- CaSr2Ge3 in Pnnm: ML-r2SCAN meta-GGA estimated band gap 0.00 eV
- Ge31MoTe8Se24 in Cm: ML-r²SCAN+rVV10 estimated band gap 0.12 eV
- Pd6Cu2Al in Fmmm: ML-r2SCAN meta-GGA estimated band gap 0.00 eV
- GeS4 in P1: ML-r²SCAN+rVV10 estimated band gap 2.16 eV